Surrogate-model predictions

the tetragonal ZrO2(100)/cubic C(110) interface was studied in ML-predicted r2SCAN+rVV10, where its work of separation equals 1.61 J/m².